Surrogate-model predictions

## monoclinic hafnium oxide (No. 14), Ti–Mo defect pair (TiHf–MoHf)
ML-estimated HSE06 hybrid DFT results
remark: shallow levels aren't counted
(-/2-) thermodynamic transition level above the valence band edge: 4.77 eV